ML-DFT-r2SCAN gives the (001) surface of YC6N9 [Cmcm] (from the bulk band edges) an EA of 3.34 eV.
ML-DFT-r2SCAN gives copper tantalum sulfide [P4̄3m] (at 300 K) a lattice thermal conductivity of 4.9 W m-1 K-1.
ML-DFT-r2SCAN predicts that SrSi8As3 [I4mm] has a reflectivity (633 nm) of 38.1 %.
ML-DFT-r2SCAN predicts that NiZn₂Nb₁₀LaLi [I4mm] has a real part of the dielectric function at 633 nm of -6.3.
ML-r2SCAN+rVV10 with HSE06 band edges predicts that a Hg antisite on the Cd site (Hg_Cd) in Cd₃HgSe₄ [I4̄2m] (in the growth that favours it most) (remark: further charges may be stable) has a defect formation energy at the valence band maximum (q = +2) of 0.68 eV.
ML-DFT-r2SCAN gives Ir₆Cr₁₀C₃N [Pccm] an average volume per atom of 11.4 Å³/atom.
ML-r2SCAN+rVV10 predicts that a neutral S vacancy (V_S) in MgGe₄Ir₂S₇O [P1̄] (S-rich) has an unrelaxed formation energy E_f of 3.09 eV.
ML-DFT-r2SCAN predicts that Os₄Cu₂TaMg₄ [I4mm] has a daylight transmittance of a 10 nm film of 18.7 %.
ML-DFT-r2SCAN predicts that NaY2OsO6 [P21/c] has a SOC-corrected cohesive energy of 6.07 eV per atom.
ML-DFT-r2SCAN predicts that Ga₃Nb₂Ti₂ [Cmmm] has a percentage of solar radiation absorbed by an opaque slab of 40.8 %.
ML-DFT-r2SCAN predicts that FeAg₃S₃ [P2₁/c] (at 300 K) has a wavenumber below which vibrational modes carry 90% of the heat current of 126 1/cm.
ML-r2SCAN+rVV10 shifted to the HSE06 gap predicts that KSrSbS4 [P21/m] has a photon energy at which the direct absorption coefficient reaches 1 μm⁻¹ of 3.14 eV.
ML-DFT-r2SCAN gives AlMg₁₂Sc₃ [P4/mmm] an interband contribution to ε2 at 5 eV of 3.38.
ML-r2SCAN + SOC gives KSbO₇S₂ [Cmcm] a band gap Eg including spin-orbit coupling (r2SCAN) of 4.11 eV.
ML-r2SCAN+rVV10 shifted to the HSE06 gap predicts that Ag2SbPS4 [P1] has a refractive index at 589 nm of 3.14.
ML-DFT-r2SCAN gives MoTiGeSi₃ [P4mm] a longitudinal speed of sound of 7.82 km/s.
ML-DFT-r2SCAN gives Pt₃RhPr₂ [P6₃/mmc] a single-crystal elastic constant C44 of 46.0 GPa.
ML-DFT-r2SCAN gives Au₂RaF₈ [I4̄] a phonon free energy Fph(100 K) of 40.5 meV atom⁻¹.
ML-DFT-r2SCAN gives Th₂SrO₅ [C2] a max. thickness-mode k² of 1.19 %.
ML-DFT-r2SCAN gives Mg₂CoNb [I4/mmm] a minimum unscreened plasma energy over polarizations of 2.07 eV.
ML-r2SCAN shifted to the HSE06 gap predicts that Ac₄CuHo₂O₁₀ [P2₁/c] has an optical anisotropy Δn in the long-wavelength limit of 0.052.
ML-DFT-r2SCAN predicts that In₃Zr₅ [Cmmm] has an interband contribution to ε2 at 0.5 eV of 69.
ML-DFT-r2SCAN gives AlSc₃Si₃ [C222₁] a density of states at the Fermi energy of 0.455 per eV per atom.
ML-r2SCAN+rVV10 with HSE06 band edges gives HfPdSn(100) on top of CaZn₂P₂(0001) a conduction band offset Ec(film) − Ec(substrate) of -0.70 eV.